# Machine-learning estimates for real and hypothetical materials (not calculations)

With ML-r2SCAN+rVV10 with HSE06 band edges, we obtain for Pb(111) on Zr-ended SrZrO3(101) (orthorhombic perovskite structure) a Φ_Bn of 1.97 eV.

Calculations on calcium(001)/barium oxide (110) (rock salt structure) with ML-r2SCAN+rVV10 with HSE06 band edges yield a Φ_Bn of -0.19 eV.

Calculations on CuAu(101)/silica(101) (α-cristobalite structure) with ML-r2SCAN+rVV10 with HSE06 band edges yield a Φ_Bn of 4.11 eV.

With ML-r2SCAN+rVV10 with HSE06 band edges, we obtain for osmium(0001)/lithium fluoride (110) (rock salt structure) a Φ_Bn of 6.29 eV.

With ML-r2SCAN+rVV10 with HSE06 band edges, we obtain for AgMg(110)/lanthanum indate (100) (orthorhombic perovskite structure) a Φ_Bn of 1.07 eV.

With ML-r2SCAN+rVV10 with HSE06 band edges, we obtain for iridium(111)/aluminum fluoride (10−10) (rhombohedral trifluoride structure) a Φ_Bn of 3.09 eV.

Calculations on Cr(110) on LaOCl(001) (matlockite structure) with ML-r2SCAN+rVV10 with HSE06 band edges yield a Φ_Bn of 1.39 eV.

Calculations on Pt(111) on Si-ended La2SiO5(010) (X1 oxyorthosilicate structure) with ML-r2SCAN+rVV10 with HSE06 band edges yield a Φ_Bn of 3.19 eV.

With ML-r2SCAN+rVV10 with HSE06 band edges, we obtain for iron(110)/silicon carbide (11−20) (4H structure) a Φ_Bn of 1.38 eV.

Calculations on molybdenum(110)/aluminum nitride (11−20) (wurtzite structure) with ML-r2SCAN+rVV10 with HSE06 band edges yield a Φ_Bn of 2.68 eV.

Calculations on iridium(001)/BaO-terminated barium stannate (001) (cubic perovskite structure) with ML-r2SCAN+rVV10 with HSE06 band edges yield a Φ_Bn of -0.04 eV.

With ML-r2SCAN+rVV10 with HSE06 band edges, we obtain for AgMg(110)/yttrium fluoride (111) (β-YF3 structure) a Φ_Bn of 2.99 eV.

Calculations on Rh(001) on La2SiO5(−101) (X1 oxyorthosilicate structure) with ML-r2SCAN+rVV10 with HSE06 band edges yield a Φ_Bn of 3.17 eV.

Calculations on Os(0001) on Sr2TiO4(001) (K2NiF4 structure) with ML-r2SCAN+rVV10 with HSE06 band edges yield a Φ_Bn of 1.01 eV.

With ML-r2SCAN+rVV10 with HSE06 band edges, we obtain for copper(001)/barium fluoride (111) (fluorite structure) a Φ_Bn of 3.29 eV.

Calculations on Hf(0001) on In2O3(110) (bixbyite structure) with ML-r2SCAN+rVV10 with HSE06 band edges yield a Φ_Bn of -0.54 eV.